BAl2As3 (Cc), interstitial As; ML-r2SCAN+rVV10 with HSE06 band edges (remark: further charges may be stable); transition level above valence band (0/-1) 0.91 eV
monoclinic Sr$_{3}$C$_{4}$Te (20$\bar{3}$) surface (C2/m); ML-r2SCAN+rVV10; ionization potential 4.35 eV
PrPt$_{2}$ (111) (Fd$\bar{3}$m)/AlN (10$\bar{1}$0) (P6$_{3}$mc) interface, fit 4; ML-r2SCAN+rVV10 with HSE06 band edges (remark: this method failed a lab check; 4f levels left out); electron barrier 2.99 eV
monoclinic Y$_{2}$Ba$_{2}$Ge$_{4}$O$_{13}$ (C2/c), lithium-for-oxygen substitution (LiO); ML-HSE06 (remark: further charges may be stable); transition level above valence band (+1/0) 4.05 eV
NaCl (110) (Fm$\bar{3}$m)/Si (100) (Fd$\bar{3}$m), fit 4; ML-r2SCAN+rVV10 with HSE06 band edges; valence offset (film less substrate) -4.22 eV
Li5SbO5 (C2/m); ML-r2SCAN; predicted band gap 3.91 eV
tetragonal InTa$_{3}$ (P4/nmm); ML-r2SCAN; bulk modulus 154 GPa
ML SnO supported on Sb (0001); ML-r2SCAN+rVV10 with HSE06 band edges (remark: this method failed a lab check); electron barrier 1.86 eV
PdSb$_{2}$ (111) (Pa$\bar{3}$)/Na$_{2}$O (111) (Fm$\bar{3}$m) interface; ML-r2SCAN+rVV10 with HSE06 band edges (remark: this method failed a lab check); electron barrier 1.50 eV
Ge/Al$_{0.25}$Ga$_{0.75}$As$_{0.5625}$Sb$_{0.4375}$ on a (110) GaAs$_{0.625}$Sb$_{0.375}$ substrate; ML-HSE06 + spin-orbit coupling (remark: this method failed a lab check); hole barrier from the first layer into the second 0.40 eV
amorphous Ge31Sb3S66; ML-r2SCAN+D3 (remark: a learned potential made the glass); formation energy -0.26 eV/atom
rhombohedral AlZnSbTe (R3m), germanium-for-aluminum substitution (GeAl); ML-r2SCAN+rVV10 with HSE06 band edges (remark: further charges may be stable); transition level above valence band (0/-1) 1.52 eV